Estimates, from a fitted model

Columns: ML-estimated refractive index n; ML-estimated enthalpy of formation from the elements [eV/atom]; ML-estimated melting temperature [kelvins]; ML-estimated dielectric constant; ML-estimated band gap [eV]
CLiOSb = 2.36 -0.76 866 10.2 2.04
FH<sub>4</sub>IO<sub>4</sub> = 1.67 -0.73 383 6.9 4.65
AsBrSe = 2.81 -0.30 516 19.0 2.02
Cr<sub>2</sub>CuLu<sub>2</sub>O<sub>14</sub>Te<sub>2</sub> = 2.12 -2.1 1536 12.0 2.19
AlO<sub>4</sub>TiTl = 1.98 -2.8 1426 16.2 3.64
O<sub>7</sub>Ta<sub>2</sub>Zr = 2.24 -3.3 2236 44.4 3.85
RbH3(TiO3)2 = 1.91 -2.3 954 20.3 3.72
Ag<sub>3</sub>Al<sub>3</sub>S<sub>12</sub>Se<sub>2</sub>Sn<sub>4</sub> = 2.45 -0.70 1089 9.5 2.19
Ca<sub>3</sub>Fe<sub>2</sub>H<sub>12</sub>Se<sub>12</sub> = 2.24 -0.61 751 9.8 2.01
B<sub>2</sub>CaO<sub>6</sub>Si = 1.69 -3.1 1447 8.0 8.00
HfO<sub>4</sub>Sn = 2.04 -2.9 2413 15.7 4.83
CsNOSn = 2.07 -0.9 1214 11.4 2.36
BaGe<sub>3</sub>O<sub>9</sub>Ti = 1.83 -2.5 1618 12.3 3.93
AlCLi<sub>2</sub>NaO<sub>5</sub> = 1.55 -2.5 1230 6.8 6.57
As<sub>2</sub>InK<sub>3</sub> = 2.81 -0.56 991 11.3 0.95
Gd<sub>5</sub>O<sub>12</sub>Y<sub>3</sub> = 1.95 -3.8 2515 14.0 5.37